Machine-learning estimates for known or invented materials:

Q: What does ML-r2SCAN+rVV10 give for BeSiSb2 (I-42d, #122)?
A: The isotopically pure average lattice thermal conductivity at 300 K (r2SCAN, BTE) is 88 W m⁻¹ K⁻¹.

Q: What does ML-DFT (r2SCAN) give for LaErB2Se6 (C2/c, #15) (temperature: 300)?
A: The isotopically pure average lattice thermal conductivity at 300 K (r2SCAN, BTE) is 1.03 W m⁻¹ K⁻¹.

Task: estimate the ML-DFT (r2SCAN) result for CsCuMgS2 (I-4m2, #119) (at 300 K).
Answer: monoisotopic lattice thermal conductivity 1.56 W m⁻¹ K⁻¹

Q: What does ML-r2SCAN+rVV10 give for BaLaNiSe3 (Cmcm) (at 300 K)?
A: The monoisotopic lattice thermal conductivity is 1.31 W m⁻¹ K⁻¹.